Calculated results with some random noise added

* monoclinic HfO2, nearest-neighbour configuration of the Y-on-Hf substitution and a single O vacancy: approximate HSE06 binding energy of the 0 complex 0.68 eV